Approximate values from a learned model for materials that may not exist (not simulated directly)

## Sc₄Ge₂C (space group I4/mmm)
ML-r²SCAN results
G-modulus: 66 GPa

## Ba₈Ca₈Cu₃Ge₄N₁₇ (space group Fmm2)
ML-r²SCAN results
G-modulus: 37.6 GPa

## Cu2ScGaO4 (space group P-3m1)
ML-r²SCAN results
G-modulus: 52 GPa

## Co₃Nb₂C₄ (space group C2/m)
ML-r²SCAN results
G-modulus: 125 GPa

## HgSnF6 (space group P-1)
ML-r²SCAN results
G-modulus: 13.2 GPa

## Sr₂Hf₄GaSb₃ (space group P4̄m2)
ML-r²SCAN results
G-modulus: 33.8 GPa

## Tm₉Co₂₂Ni₁₁B₁₂ (space group I4/mmm)
ML-r²SCAN results
G-modulus: 99 GPa

## La8Th2S5N5 (space group R-3m)
ML-r²SCAN results
G-modulus: 56 GPa

## Y₁₂Pt₆Si (space group Im3̄)
ML-r²SCAN results
G-modulus: 26.0 GPa

## Li2BaSe2 (space group P-3m1)
ML-r2SCAN+rVV10 results
G-modulus: 22.8 GPa

## CsSrBiMoO₆ (space group P1̄)
ML-r²SCAN results
G-modulus: 15.5 GPa

## Ti₆MnGe₂ (space group P6̄2m)
ML-r²SCAN results
G-modulus: 68 GPa

## La2RuZnC (space group P4/mmm)
ML-r²SCAN results
G-modulus: 43.0 GPa

## La3C12As2 (space group P-3m1)
ML-r2SCAN+D4 results
G-modulus: 61 GPa

## Hf₇Ta₂N₉ (space group Fm3̄m)
ML-r²SCAN results
G-modulus: 155 GPa

## Ti₆AlCr₇WO₂₇ (space group Pna2₁)
ML-r2SCAN+U results
G-modulus: 103 GPa